Values estimated by a neural network (not calculations).

With ML-r2SCAN with HSE06 band edges, we obtain for interstitial Mg in ordered Mg0.75Cd0.25O (Cmmm, #65) (remark: further charges may be stable) a transition level above valence band (+1/0) of 3.8 eV. With ML-r2SCAN with HSE06 band edges, we obtain for a vacancy on the F sublattice in F3 Mg1 Na1 (P63/mmc, #194) (remark: further charges may be stable) a transition level above valence band (+1/0) of 7.3 eV. With ML-HSE06, we obtain for the H interstitial in Ca3 Ni1 O6 (P-1, #2) (remark: further charges may be stable) a transition level above valence band (+1/0) of 0.9 eV. With ML-HSE06, we obtain for O on the Si site in Al2 O7 Si2 (P43212, #96) (remark: further charges may be stable) a transition level above valence band (+1/0) of 2.1 eV. With ML-r2SCAN with HSE06 band edges, we obtain for Pm incorporated on the Ag sublattice in Ag2 Er1 Se4 Tb1 (Cmm2, #35) (remark: further charges may be stable; 4f levels left out) a transition level above valence band (+1/0) of 1.7 eV. Calculations on Te incorporated on the O sublattice in Ag2 O3 Se1 (P21/c, #14) with ML-HSE06 (remark: further charges may be stable) yield a transition level above valence band (+1/0) of 0.9 eV. Calculations on interstitial Cl in Bi1 Cl1 I1 In1 O2 (P-6m2, #187) with ML-DD-RSH-CAM (remark: further charges may be stable) yield a transition level above valence band (+1/0) of 1.1 eV. Calculations on Ge incorporated on the In sublattice in Cu2 Ga1 In1 S4 (I-4, #82) with ML-DD-RSH-CAM (remark: further charges may be stable) yield a transition level above valence band (+1/0) of 1.9 eV. With ML-r2SCAN+rVV10 with HSE06 band edges, we obtain for S on the Zn site in Be2 S5 Zn3 (Cm, #8) (remark: further charges may be stable) a transition level above valence band (+1/0) of 0.8 eV. With ML-r2SCAN with HSE06 band edges, we obtain for Se incorporated on the P sublattice in P2 Zn1 (P43212, #96) (remark: further charges may be stable) a transition level above valence band (+1/0) of 1.6 eV. With ML-DD-RSH-CAM, we obtain for Li incorporated on the Sr sublattice in feldspar-type SrGa2Si2O8 (remark: further charges may be stable) a transition level above valence band (+1/0) of 1.1 eV. Calculations on Fe incorporated on the Sb sublattice in Bi1 O9 Sb3 (P21/m, #11) with ML-r2SCAN with HSE06 band edges (remark: further charges may be stable) yield a transition level above valence band (+1/0) of 0.7 eV. With ML-r2SCAN with HSE06 band edges, we obtain for N on O's site in Ga7AlO12 (P-1) (remark: further charges may be stable) a transition level above valence band (+1/0) of 1.2 eV. Calculations on Te incorporated on the As sublattice in As2 S3 (P21/c, #14) with ML-DD-RSH-CAM (remark: further charges may be stable) yield a transition level above valence band (+1/0) of 1.9 eV. With ML-r2SCAN+rVV10 with HSE06 band edges, we obtain for Se on Zn's site in MgZnSe2 (Pna21) (remark: further charges may be stable) a transition level above valence band (+1/0) of 0.8 eV. Calculations on P incorporated on the N sublattice in Mg4 N4 Ti1 (P-1, #2) with ML-r2SCAN with HSE06 band edges (remark: further charges may be stable) yield a transition level above valence band (+1/0) of 0.8 eV. With ML-r2SCAN with HSE06 band edges, we obtain for Cl on O's site in MgPdPt2O6 (Cmmm) (remark: further charges may be stable) a transition level above valence band (+1/0) of 1.6 eV. Calculations on Nb on the Ga site in Ga1 Nb1 O4 (C2/m, #12) with ML-r2SCAN with HSE06 band edges (remark: further charges may be stable) yield a transition level above valence band (+1/0) of 4.3 eV. Calculations on a vacancy on the O sublattice in B3 Ca4 O10 Sm1 (Cm, #8) with ML-HSE06 (remark: further charges may be stable; 4f levels left out) yield a transition level above valence band (+1/0) of 4.5 eV. Calculations on F vacancy in ZnZrF6 (R-3) with ML-r2SCAN with HSE06 band edges (remark: further charges may be stable) yield a transition level above valence band (+1/0) of 6.4 eV. With ML-r2SCAN+rVV10 with HSE06 band edges, we obtain for P on Si's site in Ag2PbSiO4 (I-4) (remark: further charges may be stable) a transition level above valence band (+1/0) of 2.5 eV. Calculations on the H interstitial in Dy2 O6 W1 (P2/c, #13) with ML-DD-RSH-CAM (remark: further charges may be stable; 4f levels left out) yield a transition level above valence band (+1/0) of 4.5 eV. Calculations on O vacancy in Sr4Nb2O9 (P63/m) with ML-r2SCAN with HSE06 band edges (remark: further charges may be stable) yield a transition level above valence band (+1/0) of 3.8 eV. Calculations on Cl on S's site in FeSbS (P21/c) with ML-r2SCAN with HSE06 band edges (remark: further charges may be stable) yield a transition level above valence band (+1/0) of 0.7 eV. With ML-HSE06, we obtain for the H interstitial in trirutile ZnSb2O6 (remark: further charges may be stable) a transition level above valence band (+1/0) of 2.8 eV. Calculations on N incorporated on the Te sublattice in cubic RuTe2 with ML-r2SCAN with HSE06 band edges (remark: further charges may be stable) yield a transition level above valence band (+1/0) of 0.5 eV. Calculations on Co incorporated on the Nb sublattice in Bi6 Ca1 Nb4 O20 (P-1, #2) with ML-r2SCAN with HSE06 band edges (remark: further charges may be stable) yield a transition level above valence band (+1/0) of 0.6 eV. With ML-HSE06, we obtain for Mo incorporated on the O sublattice in orthorhombic LaRhO3 (remark: further charges may be stable) a transition level above valence band (+1/0) of 1.3 eV. With ML-HSE06, we obtain for O incorporated on the As sublattice in As4 Sr3 (Fdd2, #43) (remark: further charges may be stable) a transition level above valence band (+1/0) of 0.4 eV. With ML-HSE06, we obtain for C on Ga's site in Ga4CO4 (Cmc21) (remark: further charges may be stable) a transition level above valence band (+1/0) of 2.7 eV. With ML-r2SCAN+rVV10 with HSE06 band edges, we obtain for interstitial Te in Ag1 Ca1 Gd1 Te3 (P21/m, #11) (remark: further charges may be stable) a transition level above valence band (+1/0) of 0.2 eV. Calculations on Mn incorporated on the Sn sublattice in Ba1 S4 Sn1 Zn1 (Fdd2, #43) with ML-r2SCAN+rVV10 with HSE06 band edges (remark: further charges may be stable) yield a transition level above valence band (+1/0) of 0.8 eV.